Formula & Symmetry & Method & Static k value \\
\hline
GaNbO$_{4}$ & No. 12 & ML-r2SCAN & 15.7 \\
Ta7Ni3Pd2Se4O31 & P3m1 & ML-r2SCAN & 19.9 \\
InRhF6 & P3m1 & ML-r²SCAN+U and HSE06 & 5.15 \\
CoSb$_{2}$O$_{3}$Cl$_{2}$ & No. 2 & ML-r²SCAN+U+rVV10 and HSE06 & 11.6 \\
In2CrTeO8 & Cmmm & ML-r²SCAN+D4 & 16.8 \\
SrFeSn2Bi2F14 & C2 & ML-r²SCAN+U and HSE06 & 19.6 \\
K3I2Br & P-3m1 & ML-r²SCAN and HSE06 & 5.20 \\
LiSmSi$_{2}$P$_{4}$O$_{16}$ & No. 143 & ML-r2SCAN & 7.1 \\